{"compound": "Ca2InWO6", "space_group": "P1", "method": "ML-r²SCAN+U and HSE06", "hydrostatic charge coefficient dh (absolute value) [pC/N]": 4.06}